Machine-learning estimates, not calculations

{"formula": "P4/mmm MnGa(001) on P213 PtAl(100)", "xc": "estimated r2SCAN+rVV10", "work of separation [J/m²]": 3.18}
{"formula": "Cmcm TlI(001)/P4₂/ncm AuI(001)", "xc": "estimated r2SCAN+rVV10", "work of separation [J/m²]": 0.21}
{"formula": "Pmmn TaNi₃(001)/P6₃/mmc ZrNi₃(101̄0)", "xc": "estimated r2SCAN+rVV10", "work of separation [J/m²]": 5.41}
{"formula": "P6₃/mmc Nb₂GaC(0001)/Fm3̄m Pb(100)", "xc": "estimated r2SCAN+rVV10", "work of separation [J/m²]": 2.52}
{"formula": "I4/mmm WSi₂(001)/P4/mmm TaRu(111)", "xc": "estimated r2SCAN+rVV10", "work of separation [J/m²]": 4.83}
{"formula": "Pm3̄m SmRh(100)/P4/nmm PrSF(001)", "xc": "estimated r2SCAN+rVV10", "remark": "this method failed a lab check: work of separation", "work of separation [J/m²]": 1.95}
{"formula": "Be(0001)/V-terminated V₃Si(111)", "xc": "estimated r2SCAN+rVV10", "remark": "this method has passed no lab check, and failed one on pairs that react", "work of separation [J/m²]": 3.87}
{"formula": "R-3m Bi(01-12) on Fd-3m ZrMo2(111)", "xc": "estimated r2SCAN+rVV10", "work of separation [J/m²]": 3.01}